Machine-learning estimates, not calculations

Q: What does ML-estimated HSE give for a Cd_Ga-Re_Ga pair in cubic gallium phosphide?
A: The binding energy (positive if they attract) (between neutral defects) is 1.45 eV.

Task: estimate the ML-HSE result for a defect pair of a nitrogen self-interstitial and a vanadium interstitial defect in beta-silicon nitride.
Answer: binding energy (positive if they attract) (N_i(-1) + vanadium_i(+1) → N_i–vanadium_i(0)) 3.05 eV

Q: What does estimated HSE give for B on Zr's site next to N on O's site in HfZrO4 (Pc) (an ordered alloy)?
A: The binding energy (positive if they attract) (B_Zr(-1) + N_O(+3) → B_Zr–N_O(+2)) is 2.88 eV.

Task: estimate the ML-predicted HSE result for an Al_Y-Cl_O pair in cubic yttrium oxide.
Answer: binding energy (positive if they attract) (Al_Y(-1) + Cl_O(-1) → Al_Y–Cl_O(-2)) 1.09 eV

Task: estimate the ML-estimated HSE result for Zr on Ga's site next to interstitial Ni in β-Ga2O3 (C2/m).
Answer: binding energy (positive if they attract) (between neutral defects) 0.07 eV

Q: What does surrogate HSE give for Y on Ti's site next to interstitial Mn in anatase TiO2 (I41/amd)?
A: The binding energy (positive if they attract) (Y_Ti(-1) + Mn_i(+2) → Y_Ti–Mn_i(+1)) is 0.29 eV.

Q: What does estimated HSE give for an Y_Ga-Ga_i pair in wurtzite gallium nitride (No. 186)?
A: The binding energy (positive if they attract) (between neutral defects) is 0.36 eV.

Q: What does ML-predicted HSE give for a Be_Zr-Vac_O pair in m-zirconia?
A: The binding energy (positive if they attract) (Be_Zr(-2) + v_O(0) → Be_Zr–v_O(-2)) is 0.25 eV.

Q: What does ML-estimated HSE give for an As_C-Si_C pair in 4H-silicon carbide?
A: The binding energy (positive if they attract) (As_C(+1) + Si_C(0) → As_C–Si_C(+1)) is -0.07 eV.

Q: What does ML-predicted HSE give for a Sr_Ga-Te_As pair in zincblende gallium arsenide?
A: The binding energy (positive if they attract) (Sr_Ga(-1) + Te_As(+1) → Sr_Ga–Te_As(0)) is 0.43 eV.

Task: estimate the estimated HSE result for Ga on Sn's site next to interstitial C in α-SnO (P4/nmm).
Answer: binding energy (positive if they attract) (Fermi level at the conduction band's bottom) 0.94 eV

Task: estimate the ML-predicted HSE result for a Na_Si-W_Zr pair in zirconium silicate (No. 141).
Answer: binding energy (positive if they attract) (Na_Si(-2) + W_Zr(+2) → Na_Si–W_Zr(0)) 2.17 eV

Q: What does ML-estimated HSE give for Al on Zn's site next to O on S's site in zinc-blende ZnS (F-43m)?
A: The binding energy (positive if they attract) (Fermi level at mid-gap) is 0.2 eV.

Task: estimate the estimated HSE result for a Li_Al-Ni_i pair in corundum (alumina).
Answer: binding energy (positive if they attract) (Li_Al(-2) + Ni_i(+1) → Li_Al–Ni_i(-1)) 1.53 eV

Task: estimate the ML-HSE result for a Mg_B-Ti_B pair in zincblende boron arsenide.
Answer: binding energy (positive if they attract) (between neutral defects) 1.53 eV

Q: What does ML-estimated HSE give for In on Si's site next to Pd on Si's site in diamond cubic Si (Fd-3m)?
A: The binding energy (positive if they attract) (In_Si(0) + Pd_Si(+1) → In_Si–Pd_Si(+1)) is 1.31 eV.